BaGeIrO₆ (P312) by ML-HSEsol -> predicted energy band gap 1.84 eV
SnV(BO₃)₂ (P1̄) by ML-HSE06 -> predicted energy band gap 2.12 eV
Rb2CdSiTe4 (I-42m) by ML-HSE06 -> predicted energy band gap 1.94 eV
TiNiSi (Pnma) by ML-HSE06 -> predicted energy band gap 0.00 eV
Zn₄AlPSe₄ (Cmc2₁) by ML-HSE06 -> predicted energy band gap 2.72 eV
C₂₀H₁₆Cl₂O₄S₂ (P1̄) by ML-HSE06 -> predicted energy band gap 3.53 eV
Ti₄Ta₂C₅F (C2/m) by ML-HSE06 -> predicted energy band gap 0.00 eV
C5H12CdCl3O (P-1) by ML-HSE06 -> predicted energy band gap 5.79 eV
Ra₂ZnTeO₆ (Fm3̄m) by ML-DD-RSH-CAM with spin-orbit coupling -> predicted energy band gap 3.47 eV
Hf₃Ta₃V₁₃Ni₁₈Rh₃ (P1) by ML-HSE06 -> predicted energy band gap 0.00 eV
C₈H₁₁ClN₄S (P1̄) by ML-HSE06 -> predicted energy band gap 3.77 eV
Bi2Ir2O7 (P212121) by ML-DD-r²SCANH with spin-orbit coupling -> predicted energy band gap 0.74 eV
Rb₂ZnCoF₆ (Fm3̄m) by ML-HSE06 -> predicted energy band gap 5.09 eV
Sr5CaCu12Si6Se24 (C2) by ML-HSE06 -> predicted energy band gap 2.00 eV
YbMn₂Fe₃F₁₄ (P4₂/mnm) by ML-HSE06 -> predicted energy band gap 1.21 eV
Sr₃Al₂Ge₃O₁₂ (Ia3̄d) by ML-HSE06 -> predicted energy band gap 5.26 eV